Output of a DFT surrogate for known or invented materials (not calculations)

ML-DFT-r2SCAN run on Al₂O₃–AlOs interface (remark: a learned potential made the glass; this method failed a lab check) finished: WF_eff = 3.9 eV
ML-r²SCAN+rVV10 with HSE06 band edges run on monolayer WSSe (Se side down) on Ni(100) (remark: this method failed a lab check) finished: n-type Schottky barrier height = 1.0 eV
ML-DFT-r2SCAN run on Pa3Pd7P4 (space group C2/m) finished: plasma frequency = 1.8 eV
ML-r²SCAN with hybrid band edges run on amorphous Al0.8B0.2O0.6N0.6 on monolayer MoSe2 (remark: a learned potential made the glass; this method failed a lab check) finished: electron injection barrier = 1.6 eV
ML-DFT-r2SCAN run on Mo₃Ru₈Bi₅ (space group P4/mmm, No. 123) finished: predicted band-gap energy = 0.0 eV
ML-DFT-r2SCAN run on GaP(110)–Hf₂Ni interface finished: interface energy per unit area = -0.3 J/m2
ML-r²SCAN+rVV10 run on Fm-3m NaCl(100) on P4/nmm NdOBr(001) (remark: this method failed a lab check) finished: work of interfacial separation = 0.2 J/m2
ML-HSE06 + SOC run on Si₀.₆₂₅Ge₀.₃₇₅/Si₀.₀₃₁₂₅Ge₀.₉₆₈₇₅ grown on GaAs(110) (remark: this method failed a lab check) finished: conduction band step from Si₀.₆₂₅Ge₀.₃₇₅ to Si₀.₀₃₁₂₅Ge₀.₉₆₈₇₅ = 0.2 eV